Approximate values from a learned model (not simulated directly)

We ran ML-r2SCAN+rVV10 on Y4Sc4ZnCdSb4 in I-42d and found that its estimated electronic band gap is 0.00 eV.
When the Ga(010)/single-layer GeS junction is calculated with ML-r2SCAN+rVV10, the unrelaxed interfacial cleavage energy is 1.12 J m⁻².
When tetragonal MnAg8 in I4/mmm, No. 139 is calculated with ML-r2SCAN, the rigidity modulus is 30.4 GPa.
We ran ML-r2SCAN on trigonal Y2CuIn3 in P3m1, No. 156 and found that its free-carrier plasma frequency is 2.07 eV.